Learned estimates of DFT results for real and hypothetical materials

* monoclinic H₇In₂Ta₂ (C2/m): ML-r²SCAN daylight through a 10 nm film 33 %
* UNiGa5 (P4/mmm): ML-r²SCAN daylight through a 10 nm film 17 %
* orthorhombic LaZr₂In₄Ge₂Si₂ (Immm): ML-r²SCAN daylight through a 10 nm film 17 %
* orthorhombic Y₃ScIn (Cmcm): ML-r²SCAN daylight through a 10 nm film 31 %
* Sc2MnGe3 (Cm): ML-r²SCAN daylight through a 10 nm film 22 %
* Y6Ir2In (Immm): ML-r²SCAN daylight through a 10 nm film 26 %
* CaZrBi2 (R-3m): ML-r2SCAN+rVV10 daylight through a 10 nm film 45 %
* orthorhombic Ho₃Pd₄Zn₂Si₂ (Immm): ML-r²SCAN daylight through a 10 nm film 32 %
* orthorhombic ScAlCoSi (Pmma): ML-r²SCAN daylight through a 10 nm film 26 %
* Al6Co5Ni6Sn3Pd3 (P4/mbm): ML-r²SCAN daylight through a 10 nm film 31 %
* tetragonal TiRh₂Pt (P4/mmm): ML-r²SCAN daylight through a 10 nm film 7.3 %
* rhombohedral Y₅In₂₁Si₃Pd (R3̄m): ML-r²SCAN daylight through a 10 nm film 15 %
* monoclinic Sr₂Pt₂As₃Sn (Cm): ML-r²SCAN daylight through a 10 nm film 34 %
* tetragonal Ti₄PdAl₅ (P4/mmm): ML-r²SCAN daylight through a 10 nm film 26 %
* tetragonal Y₄N₃ (I4/mmm): ML-r²SCAN daylight through a 10 nm film 65 %
* monoclinic La₂RhTiZn (P2₁/m): ML-r²SCAN daylight through a 10 nm film 25 %